WSi6 (Cmcm) was studied in ML-r²SCAN, where its real dielectric function ε_1(633 nm) equals 17.
RhPd8Au2 (C2/m) was studied in ML-r²SCAN, where its real dielectric function ε_1(633 nm) equals -16.
Zr2SAs (R-3m) was studied in ML-r²SCAN, where its real dielectric function ε_1(633 nm) equals -7.
Ba3Al2Ga4Bi3Sb3 (P4/nmm) was studied in ML-r2SCAN+rVV10, where its real dielectric function ε_1(633 nm) equals 5.
Within ML-r2SCAN+rVV10, Mo6Bi2AsS3 (C2/m) is found to have a real dielectric function ε_1(633 nm) of 14.
Within ML-r²SCAN, Y2CuGe3 (Fmmm) is found to have a real dielectric function ε_1(633 nm) of 3.
Sc8Nd3Te4Se (P3m1) was studied in ML-r2SCAN+rVV10, where its real dielectric function ε_1(633 nm) equals 0.
Within ML-r²SCAN, Pd6HfAl (C2/m) is found to have a real dielectric function ε_1(633 nm) of 2.
ordered Ti0.25Hf0.75Mn (P4/mmm) was studied in ML-r²SCAN, where its real dielectric function ε_1(633 nm) equals 0.
Within ML-r²SCAN, Al24Fe2Ni3Rh4 (P-1) is found to have a real dielectric function ε_1(633 nm) of 7.
Within ML-r²SCAN, Sr6Mo6PtSO15 (I4/mmm) is found to have a real dielectric function ε_1(633 nm) of 3.
LaPd2Ga (R-3m) was studied in ML-r²SCAN, where its real dielectric function ε_1(633 nm) equals -4.
Within ML-r²SCAN, Fe5Ni4Si18 (I4/mmm) is found to have a real dielectric function ε_1(633 nm) of 7.
Within ML-r²SCAN, Sr4Ti2Fe3Sb8Pd3 (P-3) is found to have a real dielectric function ε_1(633 nm) of 5.
Within ML-r²SCAN, Nb2N (Pnnm) is found to have a real dielectric function ε_1(633 nm) of 4.
Within ML-r²SCAN, LaAc2Ge4 (Immm) is found to have a real dielectric function ε_1(633 nm) of 3.
Within ML-r²SCAN, Sr4Ga7Si2AgSb6 (P-43m) is found to have a real dielectric function ε_1(633 nm) of 10.
Within ML-r²SCAN, TaSr4V (F-43m) is found to have a real dielectric function ε_1(633 nm) of -4.
Mg2Au5Ni (I4/mmm) was studied in ML-r²SCAN, where its real dielectric function ε_1(633 nm) equals -12.
Within ML-r²SCAN, MgCuGa6 (Cm) is found to have a real dielectric function ε_1(633 nm) of -26.
Within ML-r2SCAN+rVV10, Y8GaTe4Se3 (R-3m) is found to have a real dielectric function ε_1(633 nm) of 1.
Within ML-r²SCAN, TiZn3InAg4 (I4/mmm) is found to have a real dielectric function ε_1(633 nm) of -5.
NaCl-type ThAs was studied in ML-r²SCAN, where its real dielectric function ε_1(633 nm) equals 4.
Within ML-r²SCAN, CaNi4Ge6 (I-42m) is found to have a real dielectric function ε_1(633 nm) of 3.